Estimates for ideal, clean interfaces

Formula	Theory	Remark	Result
cubic SrPd2(111)/rhombohedral PdCoO2(0001)	ML-estimated r2SCAN+rVV10	-	work per unit area to separate the interface into two free surfaces 3.3 J m⁻²
Al(111) on LaInO3(001) (orthorhombic perovskite structure)	ML-estimated r2SCAN+rVV10	this method failed a lab check: a work of adhesion's change between two substrates	reversible work per unit area to separate the interface into two free surfaces 1.73 J m⁻²
B2 HoRh(110)/tetragonal Fe2B(211)	ML-estimated r2SCAN+rVV10	-	work per unit area to separate the interface into two free surfaces 3.38 J m⁻²
monoclinic Ta2Se3(10-1)/fluorite CaF2(111)	ML-estimated r2SCAN+rVV10	this method failed a lab check: work of separation	work per unit area to separate the interface into two free surfaces 0.37 J m⁻²